Predictions of a model fitted to DFT (not calculations):

* Pb4Ru4O13 [#216]: ML-r2SCAN+rVV10 formation enthalpy -1.3 eV/atom